{"formula": "GaSb/In0.75Al0.25P on GaP(001)", "xc": "ML-HSE06 + spin-orbit coupling", "remark": "this method failed a lab check", "electron barrier from GaSb into In₀.₇₅Al₀.₂₅P [eV]": 0.12}
{"formula": "Ga₀.₀₆₂₅In₀.₉₃₇₅As/Ga₀.₃₇₅Al₀.₆₂₅Sb on a (001) InP substrate", "xc": "ML-HSE06 + spin-orbit coupling", "remark": "this method failed a lab check", "electron barrier from In₀.₉₃₇₅Ga₀.₀₆₂₅As into Al₀.₆₂₅Ga₀.₃₇₅Sb [eV]": 1.06}
{"formula": "Cd₀.₉₃₇₅Hg₀.₀₆₂₅S/AlSb on a (001) GaSb substrate", "xc": "ML-HSE06 + spin-orbit coupling", "remark": "this method failed a lab check", "electron barrier from Hg₀.₀₆₂₅Cd₀.₉₃₇₅S into AlSb [eV]": 1.25}
{"formula": "Al₀.₁₂₅In₀.₈₇₅Sb/Al₀.₈₁₂₅In₀.₁₈₇₅Sb on a (001) In₀.₇₅Ga₀.₂₅Sb substrate", "xc": "ML-HSE06 + spin-orbit coupling", "remark": "this method failed a lab check", "electron barrier from In₀.₈₇₅Al₀.₁₂₅Sb into In₀.₁₈₇₅Al₀.₈₁₂₅Sb [eV]": 0.60}
{"formula": "AlAs0.125Sb0.875/Al0.625Ga0.375Sb on InAs(001)", "xc": "ML-HSE06 + spin-orbit coupling", "remark": "this method failed a lab check", "electron barrier from AlAs₀.₁₂₅Sb₀.₈₇₅ into Al₀.₆₂₅Ga₀.₃₇₅Sb [eV]": 0.05}
{"formula": "GaP₀.₈₁₂₅As₀.₁₈₇₅/GaSb₀.₁₈₇₅P₀.₈₁₂₅ on a (001) InP substrate", "xc": "ML-HSE06 + spin-orbit coupling", "remark": "this method failed a lab check", "electron barrier from GaAs₀.₁₈₇₅P₀.₈₁₂₅ into GaP₀.₈₁₂₅Sb₀.₁₈₇₅ [eV]": 0.06}
{"formula": "Ga₀.₃₁₂₅In₀.₆₈₇₅P/In₀.₀₆₂₅Al₀.₃₁₂₅Ga₀.₆₂₅As₀.₁₂₅Sb₀.₈₇₅ on a (001) InP substrate", "xc": "ML-HSE06 + spin-orbit coupling", "remark": "this method failed a lab check", "electron barrier from In₀.₆₈₇₅Ga₀.₃₁₂₅P into In₀.₀₆₂₅Al₀.₃₁₂₅Ga₀.₆₂₅As₀.₁₂₅Sb₀.₈₇₅ [eV]": 0.56}
{"formula": "Al0.5Ga0.5As/In0.0625Ga0.9375As on Si(001)", "xc": "ML-HSE06 + spin-orbit coupling", "remark": "this method failed a lab check", "electron barrier from Al₀.₅Ga₀.₅As into In₀.₀₆₂₅Ga₀.₉₃₇₅As [eV]": -0.13}
{"formula": "Ga₀.₆₂₅In₀.₃₇₅As/In₀.₁₈₇₅Al₀.₈₁₂₅As₀.₁₂₅Sb₀.₈₇₅ on a (001) InAs substrate", "xc": "ML-HSE06 + spin-orbit coupling", "remark": "this method failed a lab check", "electron barrier from In₀.₃₇₅Ga₀.₆₂₅As into In₀.₁₈₇₅Al₀.₈₁₂₅As₀.₁₂₅Sb₀.₈₇₅ [eV]": 1.30}
{"formula": "In₀.₆₂₅Ga₀.₃₇₅As₀.₅₆₂₅P₀.₄₃₇₅/In₀.₁₂₅Al₀.₁₂₅Ga₀.₇₅As₀.₅Sb₀.₅ on a (001) GaSb substrate", "xc": "ML-HSE06 + spin-orbit coupling", "remark": "this method failed a lab check", "electron barrier from In₀.₆₂₅Ga₀.₃₇₅As₀.₅₆₂₅P₀.₄₃₇₅ into In₀.₁₂₅Al₀.₁₂₅Ga₀.₇₅As₀.₅Sb₀.₅ [eV]": 0.30}
{"formula": "MgSe/Hg₀.₅Zn₀.₁₈₇₅Mg₀.₃₁₂₅S₀.₁₈₇₅Se₀.₈₁₂₅ on a (110) InP substrate", "xc": "ML-HSE06 + spin-orbit coupling", "remark": "this method failed a lab check", "electron barrier from MgSe into Hg₀.₅Zn₀.₁₈₇₅Mg₀.₃₁₂₅S₀.₁₈₇₅Se₀.₈₁₂₅ [eV]": -1.42}
{"formula": "AlSb/Zn₀.₆₈₇₅Hg₀.₃₁₂₅Te on a (001) InP substrate", "xc": "ML-HSE06 + spin-orbit coupling", "remark": "this method failed a lab check", "electron barrier from AlSb into Hg₀.₃₁₂₅Zn₀.₆₈₇₅Te [eV]": -0.11}
{"formula": "GaAs/In₀.₄₃₇₅Al₀.₄₃₇₅Ga₀.₁₂₅As₀.₈₇₅P₀.₁₂₅ on a (001) In₀.₅₆₂₅Al₀.₄₃₇₅As₀.₃₁₂₅P₀.₆₈₇₅ substrate", "xc": "ML-HSE06 + spin-orbit coupling", "remark": "this method failed a lab check", "electron barrier from GaAs into In₀.₄₃₇₅Al₀.₄₃₇₅Ga₀.₁₂₅As₀.₈₇₅P₀.₁₂₅ [eV]": 0.19}
{"formula": "Cd0.875Mg0.125Se/In0.3125Al0.25Ga0.4375As0.125Sb0.875 on GaAs0.1875Sb0.8125(001)", "xc": "ML-HSE06 + spin-orbit coupling", "remark": "this method failed a lab check", "electron barrier from Cd₀.₈₇₅Mg₀.₁₂₅Se into In₀.₃₁₂₅Al₀.₂₅Ga₀.₄₃₇₅As₀.₁₂₅Sb₀.₈₇₅ [eV]": 0.68}
{"formula": "Zn₀.₁₂₅Mg₀.₈₇₅S₀.₆₈₇₅Te₀.₃₁₂₅/ZnTe₀.₆₈₇₅S₀.₃₁₂₅ on a (001) InP substrate", "xc": "ML-HSE06 + spin-orbit coupling", "remark": "this method failed a lab check", "electron barrier from Zn₀.₁₂₅Mg₀.₈₇₅S₀.₆₈₇₅Te₀.₃₁₂₅ into ZnS₀.₃₁₂₅Te₀.₆₈₇₅ [eV]": -0.21}
{"formula": "ZnTe₀.₇₅Se₀.₂₅/CdSe on a (001) AlAs₀.₅₆₂₅Sb₀.₄₃₇₅ substrate", "xc": "ML-HSE06 + spin-orbit coupling", "remark": "this method failed a lab check", "electron barrier from ZnSe₀.₂₅Te₀.₇₅ into CdSe [eV]": -1.22}
{"formula": "InSb₀.₄₃₇₅P₀.₅₆₂₅/InAs on a (001) InAs substrate", "xc": "ML-HSE06 + spin-orbit coupling", "remark": "this method failed a lab check", "electron barrier from InP₀.₅₆₂₅Sb₀.₄₃₇₅ into InAs [eV]": -0.49}
{"formula": "Cd₀.₆₂₅Zn₀.₃₇₅Se/Al₀.₅In₀.₅As on a (001) In₀.₅Al₀.₅As₀.₃₇₅P₀.₆₂₅ substrate", "xc": "ML-HSE06 + spin-orbit coupling", "remark": "this method failed a lab check", "electron barrier from Zn₀.₃₇₅Cd₀.₆₂₅Se into In₀.₅Al₀.₅As [eV]": 0.52}
{"formula": "InP₀.₄₃₇₅As₀.₅₆₂₅/GaSb₀.₅₆₂₅As₀.₄₃₇₅ on a (001) Si₀.₅Ge₀.₅ substrate", "xc": "ML-HSE06 + spin-orbit coupling", "remark": "this method failed a lab check", "electron barrier from InAs₀.₅₆₂₅P₀.₄₃₇₅ into GaAs₀.₄₃₇₅Sb₀.₅₆₂₅ [eV]": 0.56}
{"formula": "Ga₀.₉₃₇₅In₀.₀₆₂₅As/GaSb₀.₁₈₇₅As₀.₈₁₂₅ on a (001) GaAs substrate", "xc": "ML-HSE06 + spin-orbit coupling", "remark": "this method failed a lab check", "electron barrier from In₀.₀₆₂₅Ga₀.₉₃₇₅As into GaAs₀.₈₁₂₅Sb₀.₁₈₇₅ [eV]": 0.08}
{"formula": "InAs0.0625P0.9375/GaAs on GaP(001)", "xc": "ML-HSE06 + spin-orbit coupling", "remark": "this method failed a lab check", "electron barrier from InAs₀.₀₆₂₅P₀.₉₃₇₅ into GaAs [eV]": 0.43}
{"formula": "Ga₀.₇₅In₀.₂₅N/Ga₀.₂₅Al₀.₇₅N on a (0001) Al₀.₁₈₇₅Ga₀.₈₁₂₅N substrate", "xc": "ML-HSE06 + spin-orbit coupling", "remark": "this method failed a lab check", "electron barrier from In₀.₂₅Ga₀.₇₅N into Al₀.₇₅Ga₀.₂₅N [eV]": 1.59}
{"formula": "MgTe₀.₈₇₅S₀.₁₂₅/Cd₀.₆₂₅Mg₀.₃₇₅Se₀.₀₆₂₅Te₀.₉₃₇₅ on a (001) CdTe substrate", "xc": "ML-HSE06 + spin-orbit coupling", "remark": "this method failed a lab check", "electron barrier from MgS₀.₁₂₅Te₀.₈₇₅ into Cd₀.₆₂₅Mg₀.₃₇₅Se₀.₀₆₂₅Te₀.₉₃₇₅ [eV]": -0.59}
{"formula": "InAs0.5625P0.4375/MgSe0.0625Te0.9375 on GaSb(001)", "xc": "ML-HSE06 + spin-orbit coupling", "remark": "this method failed a lab check", "electron barrier from InAs₀.₅₆₂₅P₀.₄₃₇₅ into MgSe₀.₀₆₂₅Te₀.₉₃₇₅ [eV]": 1.61}